Estimated by a model fitted to DFT

* 4H-SiC, chlorine–nitrogen complex (Clᵢ–Nᵢ): surrogate HSE06 complex binding energy for (Clᵢ-Nᵢ)⁰ formed from Clᵢ⁺¹ + Nᵢ⁻¹ (positive = bound) 2.22 eV
* wurtzite AlN (P63mc), As on N's site next to interstitial Cl: ML-estimated HSE06 complex binding energy for (As_N-Clᵢ)⁺¹ formed from As_N⁰ + Clᵢ⁺¹ (positive = bound) 0.53 eV
* alpha-Al2O3 (R-3c), Lu on Al's site next to Sn on Al's site: ML-predicted HSE06 complex binding energy for (Lu_Al-Sn_Al)⁻² formed from Lu_Al⁰ + Sn_Al⁻¹ + e⁻ (positive = bound) 0.46 eV
* monoclinic HfO₂ (#14), boron–scandium complex (B_Hf–Sc_Hf): surrogate HSE06 complex binding energy for (B_Hf-Sc_Hf)⁻³ formed from B_Hf⁻² + Sc_Hf⁻¹ (positive = bound) -0.19 eV
* α-quartz SiO₂ (#154), nitrogen–tellurium complex (N_O–Te_O): ML-HSE06 complex binding energy for neutral defects (positive = bound) 0.73 eV
* monoclinic ZrO2 (P21/c), In on Zr's site next to Y on Zr's site: ML-predicted HSE06 (remark: shallow levels aren't counted) (0/−2) defect level above the top of the valence band 1.17 eV